These calculated values have been blurred a little, so none is exact

Compound  Symmetry  Case  Method  Remark  Result
monoclinic HfO₂  P2₁/c, No. 14  lutetium-sulfur pair (LuHf–SO)  approximate HSE  a level of Lu_Hf–S_O may be missing  transition level ε(+/−) measured from the VBM 2.17 eV
w-AlN  -  magnesium-vacancy pair (MgAl–VN)  approximate HSE  -  transition level ε(2+/+) measured from the VBM 1.69 eV
m-ZrO₂  -  nitrogen-tantalum pair (NO–TaZr)  approximate HSE  N_O–Ta_Zr(+8) may not be converged; N_O–Ta_Zr(+6) may not be converged  transition level ε(8+/6+) measured from the VBM 0.45 eV